Within ML-r2SCAN, the (20-21) Ru18Ni8Cu4Dy3 surface in P-6m2, no. 187 is found to have a surface energy σ of 2.28 J m⁻². Within ML-HSE06, Mo2BaK2O8 in C2/m, no. 12 is found to have an ε∞ of 2.80. Within ML-HSE06 with spin–orbit coupling, the Si1−xGex (x = 0.34375)–Si1−xGex (x = 0.5) heterointerface, coherently strained to (110)-oriented Si (remark: this method failed a lab check) is found to have a VBO (Si0.65625Ge0.34375 relative to Si0.5Ge0.5) of -0.16 eV. C8Cu8Y8O7 in P-1, no. 2 was studied in ML-HSE06, where its predicted E_gap equals 0.00 eV. Within ML-r2SCAN+rVV10, the (131) surface of In3(BF4)F2 in Cmcm (from the bulk band edges) is found to have an ionization potential of 5.31 eV. Within ML-r2SCAN, Pt3Ni5Se4O20 in P-1, no. 2 is found to have an ε∞ of 4.85. Sr2SiO4 in P21, no. 4 was studied in ML-r2SCAN, where its bulk modulus B equals 83 GPa. Within ML-r2SCAN, Ti12Co6BPt10W2 in P42/n is found to have a ΔEf of -0.70 eV atom⁻¹. Ni2TiSi3 in I212121, no. 24 was studied in ML-r2SCAN, where its bulk modulus B equals 178 GPa. Ta2CaScN5 in Cmcm, no. 63 was studied in ML-HSE06, where its predicted E_gap equals 1.10 eV. the (0001) Ti3NiS6 surface in P6322, no. 182 was studied in ML-r2SCAN, where its E_vac − EF equals 4.94 eV. The (001) surface of CoPt3Bi8 in P2/m was studied in ML-r2SCAN, where its surface energy σ equals 0.68 J m⁻².